Properties predicted by machine learning for possibly hypothetical materials

Q: What does ML-r2SCAN+U give for La2NiUO8 [P-1]?
A: The hole mass is 2.71 m_0.

Q: What does ML-HSE06+SOC give for the In0.1875Ga0.8125As0.5625P0.4375–Ga0.8125Al0.1875P heterointerface on a (110) GaAs0.5P0.5 substrate (remark: this method failed a lab check)?
A: The conduction-band edge of Al0.1875Ga0.8125P above that of In0.1875Ga0.8125As0.5625P0.4375 is 0.08 eV.

Q: What does ML-r2SCAN+rVV10 with HSE06 band edges give for the Sn(101)–1L ZrNCl interface (remark: this method failed a lab check)?
A: The n-type barrier height is 0.18 eV.

Task: estimate the ML-r2SCAN with HSE06's shift result for amorphous P0.55S0.45 (remark: a learned potential made the glass; this method failed a lab check).
Answer: estimated band gap energy by the Tauc method 2.23 eV